{"formula": "magnesium palladium tin germanide Mg2Pd2SnGe", "sg": "P3m1", "xc": "ML-DFT-r2SCAN", "fraction of daylight transmitted by a 10-nm-thick film [%]": 55.1}
{"formula": "La2GeSi", "sg": "Cmc21", "xc": "ML-DFT-r2SCAN", "fraction of daylight transmitted by a 10-nm-thick film [%]": 28.4}
{"formula": "intermetallic SrCaNiZn", "sg": "Amm2", "xc": "ML-DFT-r2SCAN", "fraction of daylight transmitted by a 10-nm-thick film [%]": 35.9}
{"formula": "intermetallic MnPd5Cu6", "sg": "Immm", "xc": "ML-DFT-r2SCAN", "fraction of daylight transmitted by a 10-nm-thick film [%]": 24.0}
{"formula": "Mg2Au3In", "sg": "P4/mmm", "xc": "ML-DFT-r2SCAN", "fraction of daylight transmitted by a 10-nm-thick film [%]": 19.0}
{"formula": "Co4Pt11", "sg": "P-1", "xc": "ML-DFT-r2SCAN", "fraction of daylight transmitted by a 10-nm-thick film [%]": 15.6}
{"formula": "intermetallic BaLiPtAl", "sg": "R3m", "xc": "ML-DFT-r2SCAN", "fraction of daylight transmitted by a 10-nm-thick film [%]": 44.9}
{"formula": "Mg8Ga2Sb", "sg": "C2/m", "xc": "ML-DFT-r2SCAN", "fraction of daylight transmitted by a 10-nm-thick film [%]": 13.4}
{"formula": "intermetallic Zr8Sn7Ir8Ru", "sg": "P4/mmm", "xc": "ML-DFT-r2SCAN", "fraction of daylight transmitted by a 10-nm-thick film [%]": 21.2}
{"formula": "intermetallic Hf3Zn6NiPd2", "sg": "Cmcm", "xc": "ML-DFT-r2SCAN", "fraction of daylight transmitted by a 10-nm-thick film [%]": 24.8}
{"formula": "calcium rhodium gold germanide Ca2Rh4Au3Ge", "sg": "P-4m2", "xc": "ML-DFT-r2SCAN", "fraction of daylight transmitted by a 10-nm-thick film [%]": 26.4}
{"formula": "calcium indium gold nitride Ca2InAuN2", "sg": "Pnma", "xc": "ML-DFT-r2SCAN", "fraction of daylight transmitted by a 10-nm-thick film [%]": 47.6}
{"formula": "intermetallic Y3Ni2Rh", "sg": "P4/mmm", "xc": "ML-DFT-r2SCAN", "fraction of daylight transmitted by a 10-nm-thick film [%]": 42.8}
{"formula": "intermetallic Zr3TiNbFe5", "sg": "P4/mmm", "xc": "ML-DFT-r2SCAN", "fraction of daylight transmitted by a 10-nm-thick film [%]": 19.7}
{"formula": "W2Ru3Ir3", "sg": "P-6m2", "xc": "ML-DFT-r2SCAN", "fraction of daylight transmitted by a 10-nm-thick film [%]": 9.8}
{"formula": "Ba3Ga6Co3B2Pd2", "sg": "Cmcm", "xc": "ML-DFT-r2SCAN", "fraction of daylight transmitted by a 10-nm-thick film [%]": 28.5}
{"formula": "Zr8Ni3Ge8Pd", "sg": "C2/m", "xc": "ML-DFT-r2SCAN", "fraction of daylight transmitted by a 10-nm-thick film [%]": 24.2}
{"formula": "intermetallic LaPt3Sn2", "sg": "P63/mmc", "xc": "ML-DFT-r2SCAN", "fraction of daylight transmitted by a 10-nm-thick film [%]": 35.4}
{"formula": "intermetallic La2Ti3Al3", "sg": "P-6m2", "xc": "ML-DFT-r2SCAN", "fraction of daylight transmitted by a 10-nm-thick film [%]": 20.6}
{"formula": "intermetallic Ti4Mn3Bi", "sg": "Pmmm", "xc": "ML-DFT-r2SCAN", "fraction of daylight transmitted by a 10-nm-thick film [%]": 23.7}
{"formula": "copper indium germanide Cu2In5Ge", "sg": "P1", "xc": "ML-DFT-r2SCAN", "fraction of daylight transmitted by a 10-nm-thick film [%]": 13.8}
{"formula": "intermetallic TiInIr6", "sg": "P-6m2", "xc": "ML-DFT-r2SCAN", "fraction of daylight transmitted by a 10-nm-thick film [%]": 11.0}
{"formula": "platinum indium silicide PtInSi2", "sg": "P6/mmm", "xc": "ML-DFT-r2SCAN", "fraction of daylight transmitted by a 10-nm-thick film [%]": 19.0}
{"formula": "yttrium nickel germanide YNi2Ge2", "sg": "I4/mmm", "xc": "ML-DFT-r2SCAN", "fraction of daylight transmitted by a 10-nm-thick film [%]": 41.3}
{"formula": "intermetallic Fe26Pt3", "sg": "I4/mmm", "xc": "ML-DFT-r2SCAN", "fraction of daylight transmitted by a 10-nm-thick film [%]": 24.4}
{"formula": "BaGeAu2", "sg": "Pnma", "xc": "ML-DFT-r2SCAN", "fraction of daylight transmitted by a 10-nm-thick film [%]": 31.5}
{"formula": "intermetallic Co4NiPt", "sg": "Pmmm", "xc": "ML-DFT-r2SCAN", "fraction of daylight transmitted by a 10-nm-thick film [%]": 18.1}
{"formula": "intermetallic Ti2Rh2Au", "sg": "P4/mbm", "xc": "ML-DFT-r2SCAN", "fraction of daylight transmitted by a 10-nm-thick film [%]": 17.7}
{"formula": "intermetallic Rh2Ag2Sn", "sg": "Immm", "xc": "ML-DFT-r2SCAN", "fraction of daylight transmitted by a 10-nm-thick film [%]": 30.3}
{"formula": "SrLaCu2P2", "sg": "Cm", "xc": "ML-DFT-r2SCAN", "fraction of daylight transmitted by a 10-nm-thick film [%]": 32.9}
{"formula": "tungsten gallium silicide W3Ga2Si4", "sg": "R3", "xc": "ML-DFT-r2SCAN", "fraction of daylight transmitted by a 10-nm-thick film [%]": 24.5}
{"formula": "Zr2NiSc5", "sg": "Pbam", "xc": "ML-DFT-r2SCAN", "fraction of daylight transmitted by a 10-nm-thick film [%]": 26.2}